Estimates, from a fitted model

ML-estimated volume per atom [Å³]
Cs3P11: 31
Ce2Zn5In: 21
BaCu4Sn2 [R-3m]: 19.6
Tl2Cu: 22
CaTa2H2O7: 11.3
K2Sb2SeO4F6: 16.1
RbPH2SeO3: 16.0
Ba2Dy0.97B0.03NbCe0.018O6.04: 15.1